{"compound": "ordered Ca2Si0.5Ge0.5Te2Se2", "space_group": "Pm, no. 6", "method": "ML-DFT-HSE06", "predicted electronic band gap [eV]": 1.1}
{"compound": "a-Hf–Ga–As–S (41 at.% Hf, 6 at.% Ga, 31 at.% As and 22 at.% S)", "method": "ML-DFT-r2SCAN", "remark": "a learned potential made the glass", "εs": 19}
{"compound": "AgNbMoO6", "space_group": "P-31c", "method": "ML-DFT-r2SCAN", "shear modulus μ [GPa]": 25}
{"compound": "Nb3MgHf4", "space_group": "Pmmm, no. 47", "method": "ML-DFT-r2SCAN", "ħω_p [eV]": 4.0}
{"compound": "β′-NbRu (101)/orthorhombic Zn2SnO4 (001) [spinel (100)] contact", "method": "ML-r2SCAN+rVV10 with HSE06 band edges", "remark": "this method failed a lab check", "Schottky barrier to the conduction band [eV]": -0.1}
{"compound": "two-layer TaCo2Te2", "method": "ML-r2SCAN+rVV10", "remark": "this method failed a lab check", "work of separation W_sep [J/m^2]": 0.38}
{"compound": "Cs2LiP3H2Se8", "space_group": "Immm, no. 71", "method": "ML-rev-vdW-DF2", "ΔHf [eV per atom]": -0.5}
{"compound": "a-SiO2/a-HfO2 heterostructure with a ternary oxide interlayer of 75 cation% La and 25 cation% Th", "method": "ML-DFT-r2SCAN", "remark": "a learned potential made the glass; this method failed a lab check; the HfO2 is largely crystalline", "ΔVT [V]": -0.58}
{"compound": "a-Si0.59B0.32P0.09Ox", "method": "ML-r2SCAN+rVV10", "remark": "a learned potential made the glass", "modulus of elasticity in tension [GPa]": 48}
{"compound": "NaF", "space_group": "Fm-3m", "system": "(210) surface, from the bulk band edges", "method": "ML-DFT-r2SCAN", "ionization potential [eV]": 7.5}
{"compound": "HfMnZn2", "space_group": "Pmn21, no. 31", "system": "Hf vacancy migration, path: the easiest", "method": "ML-r2SCAN on a learned potential's paths", "migration barrier [eV]": 1.6}
{"compound": "AgBi3O6", "space_group": "C2/m", "method": "ML-r2SCAN, quasi-harmonic to first order", "direction-averaged linear expansion coefficient αL(300 K) computed with the r2SCAN functional [ppm/K]": 9}
{"compound": "LaPtGa2", "space_group": "Cmcm, no. 63", "method": "ML-DFT-r2SCAN", "shear modulus μ [GPa]": 36}
{"compound": "Ca7Cd16GeSb16", "space_group": "C2/m", "system": "(121) surface", "method": "ML-DFT-r2SCAN", "E_surf [J/m^2]": 0.4}
{"compound": "AgCuHgGeS4", "space_group": "I-4, no. 82", "method": "ML-DFT-r2SCAN", "remark": "without LO-TO splitting", "maximum zone-center phonon frequency (no LO-TO splitting) [cm^-1]": 367}
{"compound": "AlV2Zn3Cu12", "space_group": "Amm2, no. 38", "method": "ML-DFT-r2SCAN", "shear modulus μ [GPa]": 56}